Values estimated by a neural network for materials that may not exist (not first-principles results):

With ML-HSE06, we obtain for a-Ge–Si–Sb–Te–S (32 at.% Ge, 22 at.% Si, 17 at.% Sb, 9 at.% Te and 20 at.% S) (remark: a learned potential made the glass) an estimated electronic gap not counting tail states of 1.53 eV.

With ML-HSE06, we obtain for a-Al–Te–S (6 at.% Al, 24 at.% Te and 70 at.% S) (remark: a learned potential made the glass) an estimated electronic gap not counting tail states of 1.88 eV.

With ML-HSE06, we obtain for a-SiLaAlTaOx (Si:La:Al:Ta = 49:29:14:8) (remark: a learned potential made the glass) an estimated band gap Eg including band-tail states of 5.60 eV.

Calculations on amorphous Ga70Al21Ta9 oxynitride with 33% N with ML-HSE06 (remark: a learned potential made the glass) yield an estimated band gap Eg including band-tail states of 3.43 eV.

Calculations on a-Si-La-O-N (cation ratio Si:La = 93:7, N/(N+O) = 0.16) with ML-HSE06 (remark: a learned potential made the glass) yield an estimated band gap Eg including band-tail states of 4.79 eV.

With ML-HSE06, we obtain for amorphous La54Si46 oxynitride with 40% N (remark: a learned potential made the glass) an estimated band gap Eg including band-tail states of 3.89 eV.

With ML-r2SCAN+D3, we obtain for a-Ge–Sb–Te–Se (18 at.% Ge, 10 at.% Sb, 51 at.% Te and 21 at.% Se) (remark: a learned potential made the glass) an estimated electronic gap not counting tail states of 1.10 eV.

With ML-r2SCAN, we obtain for amorphous As67Y33 oxide (remark: a learned potential made the glass) an estimated band gap Eg including band-tail states of 3.63 eV.